amorphous Sb–B–Te–Se (7 at.% Sb, 14 at.% B, 70 at.% Te and 9 at.% Se)
functional: ML-r²SCAN+rVV10
remark: a learned potential made the glass
Young's modulus: 20.0 GPa

junction between Pb0.5Ba0.5TiO3 and Sr0.5Pb0.5Hf0.25Ti0.75O3 (substrate: GdScO3(001))
functional: an ML model of a dielectric-dependent hybrid + SOC
remark: this method failed a lab check
hole barrier from the first layer into the second: -0.04 eV

amorphous BiYBaOx (Bi:Y:Ba = 57:27:16)
functional: ML-r²SCAN with HSE06's shift
remark: a learned potential made the glass; this method failed a lab check
estimated Tauc gap: 3.19 eV

cubic NiAl(110)/orthorhombic MgSiN2(010) stack
functional: ML-r²SCAN+rVV10 with HSE06 band edges
remark: this method failed a lab check
electron barrier: 2.93 eV